ML estimates (not calculations)

When a (001)-oriented surface of HfPt [Cmcm, no. 63] is calculated with ML-r²SCAN, the work function is 4.1 eV.
When the (001) surface of Cs6CuAu [C2/m] is calculated with ML-r²SCAN, the r2SCAN E_ad(H2O) is -0.6 eV.
We ran ML-r2SCAN+rVV10 with HSE06 band edges on a Pa-3 PtAs2(100)/R-3m AgScO2(01-12) junction and found that its valence-band edge of PtAs2 above that of AgScO2 is 1.7 eV.
We ran ML-r²SCAN on UGaFe6Pd17 [P1, no. 1] and found that its estimated band gap is 0.0 eV.
We ran ML-r2SCAN with HSE06 band edges on Mg on Na's site in Rb5Na3W4O16 [P1] (remark: further charges may be stable) and found that its (+1/0) CTL above the VBM is 5.0 eV.
We ran ML-r²SCAN on a (110)-oriented surface of YGe4As2 [P42/mnm, no. 136] and found that its work function is 4.4 eV.
We ran ML-HSE on a (0001)-oriented surface of Ba2CaS3 [P-3m1, no. 164] (from the bulk band edges) and found that its ionization potential is 4.0 eV.
We ran ML-RPBE on a (10-10)-oriented surface of CuGa2 [P321, no. 150] and found that its oxygen adsorption energy calculated with the RPBE functional is 0.1 eV.
We ran ML-r²SCAN on Na3Nd2(BO3)3 [P-1, no. 2] and found that its E_form is -2.9 eV per atom.
When Pr(Ba) in BaGa4O7 [Pmn21, no. 31] is calculated with ML-HSE (remark: further charges may be stable; 4f levels left out), the (+1/0) CTL above the VBM is 4.5 eV.
When Nb3Te3Se [P63/m, no. 176] is calculated with ML-r²SCAN, the resistivity ρ at 300 K is 247 μΩ-cm.
We ran ML-r2SCAN+rVV10 with HSE06 band edges on P6/mmm TaB2(0001) on F-43m ZnS(100), fit 2 (remark: this method failed a lab check) and found that its electron barrier height is 1.5 eV.